Surrogate-model predictions

surrogate HSE06 gives Fe on Hf's site next to Si on Hf's site in monoclinic HfO2 (space group P21/c) (remark: shallow levels aren't counted) an E(3+/2+) - E_VBM of 0.07 eV.

ML-estimated r²SCAN predicts that calcium diffusing interstitially in 3C-silicon carbide (q = +2) has a migration barrier of 2.21 eV.